ML estimates for known or invented materials.

Formula & Theory & Remark & Estimated Tauc gap [eV] \\
\hline
a-Al$_{2}$O$_{3}$–Lu$_{2}$O$_{3}$ (55 mol% Al$_{2}$O$_{3}$, 45 mol% Lu$_{2}$O$_{3}$) & ML-r2SCAN with HSE06's shift & a learned potential made the glass; this method failed a lab check & 5.5 \\
amorphous Zr68Nb32 oxide & ML-r2SCAN with HSE06's shift & a learned potential made the glass; this method failed a lab check & 4.4 \\
amorphous Ti54Zr46 oxynitride with 22% N & ML-r2SCAN with HSE06's shift & a learned potential made the glass; this method failed a lab check & 3.4 \\
a-Si$_{0.57}$Al$_{0.3}$Y$_{0.13}$O$_{0.97}$N$_{0.54}$ & ML-r2SCAN with HSE06's shift & a learned potential made the glass; this method failed a lab check & 5.0 \\